Surrogate-model predictions

Q: What does ML-estimated r2SCAN+rVV10 give for BiOI(001) [P4/nmm] with a ThTe(100) [Pm3̄m] overlayer (remark: this method failed a lab check: work of separation)?
A: The work of separation W_sep is 1.45 J m⁻².